ML-r2SCAN+rVV10 with HSE06 band edges gives monolayer PbI2 on Ir(110) (remark: this method failed a lab check) an n-SBH of 0.6 eV.